* Br$_3$O$_6$Pr$_3$U [#176]: ML-r²SCAN shifted to the HSE06 gap direct-transition absorption onset at α = 1 × 10⁴ cm⁻¹ 3.0 eV